Surrogate-model predictions

Task: estimate the ML-DFT-HSE06 result for carbon replacing oxygen complexed with an interstitial vanadium atom in polar orthorhombic HfO2 (Pca21, #29).
Answer: binding energy (positive if bound) for C_O′′ + vanadium_i^{×} ⇌ (C_O–vanadium_i)′′ 0.74 eV